Neural-network predictions for known or invented materials (not calculations)

compound  space group  theory  cohesive energy with spin-orbit coupling [eV/atom]
Sc₇AlSb₈  F4̄3m, cubic  ML-r2SCAN+rVV10  4.29
ScMnPt₂  P4/mmm, tetragonal  ML-r²SCAN  5.40
Rb₂BaTeS  I4/mcm, tetragonal  ML-r2SCAN+rVV10  3.42
Ba₃SnSeS₄  Cmcm, orthorhombic  ML-r2SCAN+rVV10  4.60
LiBiSe₂  P3m1, trigonal  ML-r2SCAN+rVV10  2.90
Ba₂PtPd₃Ga₄  P4̄m2, tetragonal  ML-r²SCAN  3.98
SrPb2(CO3)2F2  R-3m  ML-r2SCAN+rVV10  5.22
SrRh₄Ir₃  C2/m, monoclinic  ML-r²SCAN  5.36
Sc4IrCu2Sn  R-3m  ML-r²SCAN  4.76
Mn₂NiInN  P4/mmm, tetragonal  ML-r²SCAN  3.94
La₂Lu₃Hf₂Co₃Ge₅  R3̄m, rhombohedral  ML-r²SCAN  5.05
Ge₆W₂Rh  C2/m, monoclinic  ML-r²SCAN  4.78
Ca₂Cu₄SnIn₃  P4̄m2, tetragonal  ML-r²SCAN  3.19
TaZnRh9W3  P4/mmm  ML-r²SCAN  6.01
FeAuIr₂  I4̄m2, tetragonal  ML-r²SCAN  5.20
PtAuGe2  P-3m1  ML-r²SCAN  4.24
Pr₁₀PtMg₃  P6₃/mmc, hexagonal  ML-r²SCAN  3.78
BaZr₃Bi₃TeAs₃  I4̄3m, cubic  ML-r²SCAN  3.99
Ba7YF17  C2/m  ML-r²SCAN  5.52
Mn₇Sn₂RuPtAu₂  P2₁/m, monoclinic  ML-r²SCAN  3.91
ScSeIr₃Co₃  Pmmm, orthorhombic  ML-r²SCAN  5.19
Zr2Zn2HgBi6  I422  ML-r2SCAN+rVV10  2.69
Mg₁₂Ni₆Pb  Im3̄, cubic  ML-r²SCAN  2.64
Rb3TcO5  Cmcm  ML-r²SCAN  4.29